Surrogate-model predictions

formula; space group; system; functional; result
monoclinic ZrO2; -; Ni at an interstitial site adjacent to a Sr substitutional on Zr; ML-estimated HSE06; association energy (positive = bound) for Sr_Zr^{0} + Ni_i^{2+} ⇌ (Sr_Zr–Ni_i)^{2+} 0.61 eV
beta-Ga2O3; C2/m; Ge on Ga's site next to Zn on Ga's site; estimated HSE06; association energy (positive = bound) for Ge_Ga^{+} + Zn_Ga^{+} ⇌ (Ge_Ga–Zn_Ga)^{2+} -0.19 eV
wurtzite AlN; P63mc; B on Al's site next to P on N's site; ML-HSE06; association energy (positive = bound) for B_Al^{0} + P_N^{0} ⇌ (B_Al–P_N)^{0} 1.08 eV
2H-MoS2; P63/mmc; Li on Mo's site next to Nb on Mo's site; ML-estimated HSE06; association energy (positive = bound) for Li_Mo^{-} + Nb_Mo^{-} ⇌ (Li_Mo–Nb_Mo)^{2-} -0.23 eV
HfZrO4; Pc; Ta substitutional on Zr adjacent to a Lu substitutional on Zr, ordered alloy; ML-HSE06; association energy (positive = bound) for Lu_Zr^{0} + Ta_Zr^{+} ⇌ (Lu_Zr–Ta_Zr)^{+} 0.07 eV
wurtzite ZnO; P63mc; Be on Zn's site next to interstitial Be; estimated HSE06; association energy (positive = bound) for n-type limit, EF = Ec 0.51 eV
diamond cubic Si; -; P on a lattice site adjacent to O on a lattice site; surrogate HSE06; association energy (positive = bound) for O_Si^{-} + P_Si^{+} + e⁻ ⇌ (O_Si–P_Si)^{-} 1.75 eV
zinc-blende GaAs; F-43m; Cl on As's site next to a vacancy of As; estimated HSE06; association energy (positive = bound) for p-type limit, EF = Ev -0.27 eV
HfO2; Pca21; Si on Hf's site next to interstitial Ni; ML-HSE06; association energy (positive = bound) for Si_Hf^{0} + Ni_i^{3+} ⇌ (Si_Hf–Ni_i)^{3+} 1.56 eV
4H-SiC; -; Sn substitutional on C adjacent to a B substitutional on C; ML-estimated HSE06; association energy (positive = bound) for neutral pair from neutral constituents 1.09 eV
tungstenite (WS2); P63/mmc; Ti substitutional on W adjacent to a Hf substitutional on W; surrogate HSE06; association energy (positive = bound) for n-type limit, EF = Ec -1.76 eV
wurtzite GaN; P63mc; Cu substitutional on Ga adjacent to a Cd substitutional on Ga; ML-predicted HSE06; association energy (positive = bound) for Cd_Ga^{-} + Cu_Ga^{0} ⇌ (Cd_Ga–Cu_Ga)^{-} 0.22 eV